Compound & Method & Unrelaxed work of adhesion [J m-2] \\
\hline
1L titanium trisulfide supported on niobium diselenide & ML-r2SCAN+rVV10 & 0.29 \\
1L gallium(II) sulfide supported on Ti2CCl2 & ML-r2SCAN+rVV10 & 0.23 \\